A fitted model's guesses (not calculations):

According to ML-r2SCAN+rVV10 shifted to the HSE06 gap, AgCrGeS₃ in P2₁/m has a n(589 nm) of 3.84.
At the ML model of an independent-particle absorption spectrum (r2SCAN, shifted to HSE06's gap) level, Y₂Zr₂Te₅S₂ in Pa3̄ shows a n(589 nm) of 3.95.
At the ML-r2SCAN+rVV10 shifted to the HSE06 gap level, Ba₂Sc₂O₂Te₃ in C2/m shows a n(589 nm) of 2.87.
According to ML-r2SCAN shifted to the HSE06 gap, NaAgS in Pbcn has a n(589 nm) of 2.37.
At the ML-r2SCAN+rVV10 shifted to the HSE06 gap level, Cd₆As₃Br₂Cl in P3̄m1 shows a n(589 nm) of 3.04.
According to ML-r2SCAN shifted to the HSE06 gap, Na₃InP₂ in Ibam has a n(589 nm) of 3.17.
According to ML-r2SCAN+rVV10 shifted to the HSE06 gap, CsCdIrBr₆ in P312 has a n(589 nm) of 1.95.
At the ML-r2SCAN+rVV10 shifted to the HSE06 gap level, MgSnO₂(OH)₂ in Pm shows a n(589 nm) of 1.76.
According to ML-r2SCAN shifted to the HSE06 gap, TlAuTe in Pbca has a n(589 nm) of 4.94.
According to ML-r2SCAN+rVV10 shifted to the HSE06 gap, Ba₈As₃NCl₄ in R3̄m has a n(589 nm) of 2.75.
At the ML-r2SCAN+U shifted to the HSE06 gap level, Fe₂AlO₂(GdO₃) in I4mm shows a n(589 nm) of 2.13.
At the ML-r2SCAN shifted to the HSE06 gap level, K₂FeCl₂Br₂ in Cmce shows a n(589 nm) of 1.76.
According to ML-r2SCAN shifted to the HSE06 gap, Na2CuP2O7 in C2/c has a n(589 nm) of 1.57.
At the ML-r2SCAN shifted to the HSE06 gap level, LiLaZnP₂ in P3m1 shows a n(589 nm) of 4.16.
At the ML-r2SCAN+U shifted to the HSE06 gap level, Cs₂KGaFe₂F₁₂ in C2/c shows a n(589 nm) of 1.49.
According to ML-r2SCAN shifted to the HSE06 gap, CsKNa₂Li₁₂Si₄O₁₆ in I4/m has a n(589 nm) of 1.62.
At the ML-r2SCAN shifted to the HSE06 gap+SOC level, Rb3HTe in Pm-3m shows a n(589 nm) of 2.07.
According to ML-r2SCAN+U shifted to the HSE06 gap, Cd₃Ce₂(CO₃)₅F₂ in C2/m has a n(589 nm) of 1.71.
At the ML-r2SCAN+rVV10 shifted to the HSE06 gap level, TiFe₁₅P₆₄ in C2 shows a n(589 nm) of 4.68.
According to ML-r2SCAN+rVV10 shifted to the HSE06 gap, C13H8Cu2S3O4 in Cc has a n(589 nm) of 2.12.
At the ML-r2SCAN shifted to the HSE06 gap level, CsNd2AgTe2W2O16 in Cm shows a n(589 nm) of 1.97.
At the ML-r2SCAN+rVV10 shifted to the HSE06 gap level, Cs₇RbIn₈Sn₈H₄₈ in P312 shows a n(589 nm) of 2.13.
At the ML-r2SCAN shifted to the HSE06 gap level, Y₃NiSiSe₇ in P6₃ shows a n(589 nm) of 3.00.
According to ML-r2SCAN+U shifted to the HSE06 gap, Rb₇Fe₄F₁₅ in P2₁/c has a n(589 nm) of 1.50.
According to ML-r2SCAN+rVV10 shifted to the HSE06 gap, Cd₃Sb₈P₄H₁₂S₁₂N₁₈ in C2/c has a n(589 nm) of 2.52.
According to ML-r2SCAN shifted to the HSE06 gap, C16H16O3 in P-1 has a n(589 nm) of 1.79.
According to ML-r2SCAN+rVV10 shifted to the HSE06 gap, Cs₈TeAs₇P in Cmcm has a n(589 nm) of 2.76.
According to ML-r2SCAN shifted to the HSE06 gap, PbP₅ in Pmc2₁ has a n(589 nm) of 4.43.
At the ML-r2SCAN+rVV10 shifted to the HSE06 gap level, ZrIBr₃ in Cc shows a n(589 nm) of 2.22.
According to ML-r2SCAN+rVV10 shifted to the HSE06 gap, CrGa3N3H6S6 in R-3 has a n(589 nm) of 2.35.
At the ML-r2SCAN+rVV10 shifted to the HSE06 gap level, C₁₄H₁₄N₂O₂S in P1̄ shows a n(589 nm) of 1.93.
At the ML-r2SCAN shifted to the HSE06 gap level, Tl₃Sc(PO₄)₂ in P3̄m1 shows a n(589 nm) of 2.04.